Surrogate-model predictions

Within estimated r2SCAN+rVV10, tetragonal CdSnP$_{2}$(110) with a tetragonal Sn(100) overlayer (remark: this method failed a lab check: work of separation) is found to have an interface separation energy of 0.88 J m⁻². Within estimated r2SCAN+rVV10, Pm-3m VTc(110) on I4/mmm Ba4As2O(001) (remark: this method failed a lab check: work of separation) is found to have an interface separation energy of 1.53 J m⁻². cubic Pt(111) with a cubic NiSi$_{2}$(110) overlayer was studied in estimated r2SCAN+rVV10, where its interface separation energy equals 4.06 J m⁻². Within estimated r2SCAN+rVV10, Ni(111) deposited on MoC(10−10) (remark: this method has passed no lab check, and failed one on pairs that react) is found to have a work of interfacial separation per unit area of 4.78 J m⁻². tetragonal LaCuOSe(102) with a rhombohedral Ba$_{3}$V$_{2}$O$_{8}$(01-12) overlayer was studied in estimated r2SCAN+rVV10, where its interface separation energy equals 0.88 J m⁻². Cmcm TaB(010) on P3121 IrGe4(10-11) was studied in estimated r2SCAN+rVV10, where its interface separation energy equals 3.94 J m⁻². Within estimated r2SCAN+rVV10, P63/mmc Co(0001) on P21/c MoO2(100) is found to have an interface separation energy of 2.1 J m⁻². Within estimated r2SCAN+rVV10, cubic GeTe(100) with a cubic K(110) overlayer (remark: this method failed a lab check: work of separation) is found to have an interface separation energy of 0.7 J m⁻². Within estimated r2SCAN+rVV10, cubic KF(100) with a cubic LaPb$_{3}$(100) overlayer (remark: this method failed a lab check: work of separation) is found to have an interface separation energy of 0.42 J m⁻². cubic LaZn(110) with a hexagonal Ti$_{3}$Al(10-10) overlayer was studied in estimated r2SCAN+rVV10, where its interface separation energy equals 2.57 J m⁻². Within estimated r2SCAN+rVV10, cubic Li$_{3}$Sb(111) with an orthorhombic CuTe(001) overlayer (remark: this method failed a lab check: work of separation) is found to have an interface separation energy of 0.55 J m⁻². Within estimated r2SCAN+rVV10, tetragonal FePt(101) with a cubic HfIr$_{3}$(111) overlayer is found to have an interface separation energy of 4.87 J m⁻². Within estimated r2SCAN+rVV10, cubic AuZn(110) with a cubic HfN(100) overlayer is found to have an interface separation energy of 2.17 J m⁻². Within estimated r2SCAN+rVV10, rhombohedral RbNdS$_{2}$(10-14) with a cubic Pd$_{16}$S$_{7}$(110) overlayer (remark: this method failed a lab check: work of separation) is found to have an interface separation energy of 1.11 J m⁻². Imm2 Cu2SnTe3(121) on C2/m TaSb2(10-1) was studied in estimated r2SCAN+rVV10, where its interface separation energy equals 0.75 J m⁻². P63/mmc La(0001) on C2/m Ni3Sn4(100) was studied in estimated r2SCAN+rVV10, where its interface separation energy equals 2.97 J m⁻². Within estimated r2SCAN+rVV10, tetragonal AuBr(001) with a trigonal Ag$_{2}$F(01-11) overlayer (remark: this method failed a lab check: work of separation) is found to have an interface separation energy of 0.38 J m⁻². Within estimated r2SCAN+rVV10, P63/mmc Mg(10-11) on Immm Na2PtO2(001) (remark: this method failed a lab check: work of separation) is found to have an interface separation energy of 0.81 J m⁻². Within estimated r2SCAN+rVV10, Pnma TiSi(110) on R-3m RbLuO2(10-14) (remark: this method failed a lab check: work of separation) is found to have an interface separation energy of 1.23 J m⁻². Within estimated r2SCAN+rVV10, cubic Pt(110) with a cubic Co$_{2}$MnGe(110) overlayer is found to have an interface separation energy of 4.6 J m⁻². Within estimated r2SCAN+rVV10, orthorhombic KCuO$_{2}$(010) with a monoclinic TaAs$_{2}$(20-1) overlayer (remark: this method failed a lab check: work of separation) is found to have an interface separation energy of 0.34 J m⁻². Within estimated r2SCAN+rVV10, hexagonal LaGa$_{2}$(0001) with a cubic LuRh$_{2}$(110) overlayer is found to have an interface separation energy of 3.67 J m⁻². Within estimated r2SCAN+rVV10, Na(110) deposited on ZrSi$_{2}$(001) (remark: this method has passed no lab check, and failed one on pairs that react) is found to have a work of interfacial separation per unit area of 1.05 J m⁻². Within estimated r2SCAN+rVV10, cubic CaTe(100) with a tetragonal Cu$_{2}$CdSnTe$_{4}$(001) overlayer is found to have an interface separation energy of 0.61 J m⁻².